Learned estimates of DFT results for known or invented materials (not first-principles results):

When Cr2VO3(PO4) [Cm] is calculated with ML-r2SCAN+U and HSE06, the largest harvesting figure is 9.65 GPa.